crystal, space group, system, method, remark, result
Sc2S5, Immm, -, ML-r²SCAN+rVV10, -, hole effective mass mp* 0.69 m₀
C2/m Ga2O3(100) on Pnma MgB4(100), -, -, ML-r²SCAN+rVV10 with HSE06 band edges, -, valence band lineup (Ga2O3 measured from MgB4) -4.52 eV
K2Ba3Hg2PbSe10, C2/c, -, ML-r²SCAN+rVV10, -, hole effective mass mp* 2.81 m₀
amorphous Ge29As4S42Te25, -, -, ML-r2SCAN meta-GGA, a learned potential made the glass, DC dielectric constant 11.2
ErMg(110) on a CoSi2(110) substrate, -, -, ML-r²SCAN+rVV10, this method failed a lab check, ideal work of separation (W_sep) 3.48 J/m^2
LiB2O4H, R-3m, -, ML-r2SCAN meta-GGA, -, rigidity modulus 59 GPa
"(La,Ca)Ox-inserted amorphous SiO2/HfO2 (inserted cations: 75% La, 25% Ca)", -, -, ML-r2SCAN meta-GGA, a learned potential made the glass; this method failed a lab check; the HfO2 is largely crystalline, threshold voltage shift ΔVth -0.736 V
interface of In0.6875Ga0.3125As with Si0.75Ge0.25 (substrate: Si0.0625Ge0.9375(110)), -, -, ML-HSE06 + SOC, this method failed a lab check, conduction band lineup (Si0.75Ge0.25 measured from In0.6875Ga0.3125As) 0.19 eV
a-In2O3-Lu2O3-WO3 (molar ratio 66.7:18.5:14.8), -, -, ML-r²SCAN+rVV10, a learned potential made the glass, ΔEf -2.20 eV atom⁻¹
Pt3Be on amorphous ZrO2 with 2 O/nm² between them, -, -, ML-r2SCAN meta-GGA, a learned potential made the glass; this method failed a lab check, effective work function of the metal on the dielectric 5.14 eV
interface of BaSnO3 with Ca0.5Pb0.5TiO3 (substrate: Na0.5Ag0.5SbO3(001)), -, -, an ML model of a dielectric-dependent hybrid + SOC, this method failed a lab check, conduction band lineup (Ca0.5Pb0.5TiO3 measured from BaSnO3) 0.49 eV
HgAlAsSe, R3m, missing arsenic atom (v_As), ML-DD-RSH-CAM, further charges may be stable, trap level Et − Ev (0/-1) 1.10 eV